Rough figures, taken from calculations and perturbed at random

approximate HSE06 gives Al occupying one Si site as a nearest neighbour of the B-on-C substitution in 4H-SiC a binding energy in the neutral charge state of 1.07 eV.